NiAs2 on diamond(110) by ML-DFT (r2SCAN) -> energy per unit interface area 4.12 J/m^2
Pd2As contact to Si(100) by ML-DFT (r2SCAN) -> energy per unit interface area -0.13 J/m^2
Hf2Si on Ge(111) by ML-DFT (r2SCAN) -> energy per unit interface area 0.80 J/m^2
TiAl2 contact to InAlP2(001) by ML-DFT (r2SCAN) -> energy per unit interface area 0.62 J/m^2
Ga on diamond(110) by ML-DFT (r2SCAN) -> energy per unit interface area 3.54 J/m^2
NiB contact to diamond(111) by ML-DFT (r2SCAN) -> energy per unit interface area 3.20 J/m^2
NiB contact to GaAs(110) by ML-DFT (r2SCAN) -> energy per unit interface area 1.02 J/m^2
CaAl2 contact to 4H-SiC(0001) by ML-DFT (r2SCAN) -> energy per unit interface area 1.46 J/m^2
FeB4 on InGaP2(110) by ML-DFT (r2SCAN) -> energy per unit interface area 1.66 J/m^2
Ti2AlC contact to Si(100) by ML-DFT (r2SCAN) -> energy per unit interface area -0.02 J/m^2
Hf contact to InAs(100) by ML-DFT (r2SCAN) -> energy per unit interface area -0.66 J/m^2
TaPt3 contact to SiGe(110) by ML-DFT (r2SCAN) -> energy per unit interface area 0.41 J/m^2